Estimated by a model fitted to DFT

Crystal & Symmetry & System & Functional & Remark & Result \\
\hline
silicon & - & Pd_Si substitution beside P replacing a Si atom & ML-estimated HSE06 & - & E_B (neutral) 1.14 eV \\
HfO2 & Pca21 & interstitial Ni and Sr on the Hf sublattice on neighbouring sites & surrogate HSE06 & - & binding energy of the pair in charge state +2 1.59 eV \\
wurtzite ZnO & - & Ge on Zn's site next to interstitial Na & surrogate HSE06 & shallow levels aren't counted & E(+3/+1) − E_VBM 1.9 eV \\
3C-SiC & - & Cl_Si substitution paired with an Y atom occupying a C site & ML-HSE06 & shallow levels aren't counted & thermodynamic charge transition level (+1/0) from the valence band 1.78 eV \\
zinc-blende BN & - & vacancy on the N sublattice immediately neighbouring Ta on the B sublattice & ML-predicted HSE06 & shallow levels aren't counted & +1/0 thermodynamic level (from VBM) 3.22 eV \\
BeO & P63mc & vacancy-mediated Zr_Be (V_Be partner) with charge -2, wurtzite & estimated HSE06 & - & activation energy for migration 2.67 eV \\
wurtzite AlN & - & Se_N-Co_i pair & ML-HSE06 & shallow levels aren't counted & +2/+1 transition level relative to the CBM (downward) 1.81 eV \\
m-ZrO2 & - & Be_i interstitial beside a missing Zr atom & estimated HSE06 & - & neutral complex dissociation energy 7.64 eV \\
InGaAs2 & - & diffusing Fe interstitials in the 0 charge state, ordered zinc-blende & ML-predicted r2SCAN & - & kinetic barrier to long-range diffusion 0.38 eV \\
O2Sn & P42/mnm & vanadium diffusing interstitially, rutile, charge state +1 & ML-r²SCAN & - & migration barrier 0.94 eV \\
diamond & - & Au on C's site next to N on C's site & ML-predicted HSE06 & - & binding energy for all-neutral constituents 5.07 eV \\
Y2O3 & Ia-3 & diffusing Ti interstitials, q = 0, bixbyite & ML-predicted HSE06 & - & migration energy 1.52 eV \\
α-Al2O3 & - & interstitial F atom and one P atom in place of a host Al atom on neighbouring sites & ML-predicted HSE06 & - & complex binding energy, P_Al(+2) + F_i(0) → P_Al–F_i(+2) 0.16 eV \\
diamond-cubic Ge & - & Te occupying one Ge site directly beside Si occupying one Ge site & ML-predicted HSE06 & - & defect-pair binding energy for Si_Ge(0) + Te_Ge(+2) → Si_Ge–Te_Ge(+2) -0.08 eV \\
rock-salt ZrN & - & In_N bound to a nearest-neighbour N vacancy & ML-r2SCAN & - & energy barrier for diffusion (excluding formation) 3.88 eV \\
zinc-blende CdTe & - & Be interstitial, q = +2 & ML-r2SCAN & - & migration enthalpy 0.67 eV \\